These calculated values have been blurred a little, so none is exact

When N substituting for O immediately neighbouring N at a site normally held by O in alpha-Al2O3 (R-3c) is calculated with approximate HSE06, the transition level for -1/-2 relative to the VBM is 3.08 eV.
We ran approximate HSE06 on the nearest-neighbour configuration of the Nb_Zr substitutional defect and substitutional La on the Zr site in monoclinic ZrO2 and found that its position of the +1/0 level above the VBM is 0.79 eV.
We ran approximate HSE06 on Ba on Hf's site next to In on Hf's site in monoclinic HfO2 (remark: the host may rearrange around Ba_Hf–In_Hf(-1); the host may rearrange around Ba_Hf(0)) and found that its energy released by the reaction Ba_Hf(0) + In_Hf(-1) → Ba_Hf–In_Hf(-1) is 0.93 eV.
When the O vacancy with a vacancy left by a missing Si atom as its nearest neighbour in orthorhombic Si2N2O is calculated with approximate HSE06, the transition level above valence band (-1/-2) is 3.17 eV.
When C at a site normally held by N adjacent to Y substituting for Al in wurtzite AlN is calculated with approximate HSE06, the binding energy (positive if they attract) (C_N(-1) + Y_Al(0) → C_N–Y_Al(-1)) is -0.19 eV.
When vacancy-mediated Ge diffusion in SiC (P63mc) (4H, on Si's site, paired with a vacancy of Si, charge -2, unpaired electrons: 2) is calculated with approximate r2SCAN, the hopping barrier for long-range diffusion (within the (0 0 1) plane) is 3.36 eV.
When the first-neighbour pair formed by the W_Hf substitutional defect and one Sc atom in place of a host Hf atom in HfZrO4 (Pc) (an ordered alloy) is calculated with approximate HSE06, the energy of the -1/-2 transition above the valence band top is 4.76 eV.
We ran approximate HSE06 on Ti atom at an interstitial site, q = +3 in SnO2 (P42/mnm) (rutile, unpaired electrons: 1) (remark: At the lowest form or the saddle a carrier is only weakly bound, and spreads over much of the supercell) and found that its hopping barrier for long-range diffusion (along [0 0 1]) is 1.2 eV.
We ran approximate HSE06 on a complex of Na replacing a Mg atom and Na in place of one Mg atom in MgO (Fm-3m) and found that its fixed-charge binding energy for Na_Mg(-1) + Na_Mg(0) → Na_Mg–Na_Mg(-1) is 0.43 eV.
When a complex of the C vacancy and interstitial H in diamond is calculated with approximate HSE06 (remark: v_C–H_i(-3) may not be converged), the equilibrium binding energy at the conduction band's bottom is 4.95 eV.
When S atom at an interstitial site in the -2 charge state in Si3N4 (P63/m) (β-phase) is calculated with approximate r2SCAN, the energy barrier for diffusion (excluding formation) (along [0 0 1]) is 0.13 eV.
When Ca in interstitial configuration carrying total charge +2 in BN (zinc-blende) is calculated with approximate r2SCAN (remark: In r2SCAN a form with the displaced host atom further from the guest, or the host further rearranged, lies up to 0.3 eV below the lowest compact form), the migration barrier (in all three dimensions) is 2.23 eV.